Surrogate-model predictions

According to ML-estimated HSE06, P substituting for C in the first coordination shell of Cd substituting for C in cubic diamond (C) (remark: shallow levels aren't counted) has a E(0/-1) − E_VBM of 2.5 eV.